Machine-learning estimates, not calculations

surrogate HSE run on beta-Ga₂O₃ in C2/m, B–Ti complex (BGa–TiGa) finished: Eb for (B_Ga-Ti_Ga)⁺ from B_Ga⁰ + Ti_Ga⁺ (energy cost of separating the pair) = 0.15 eV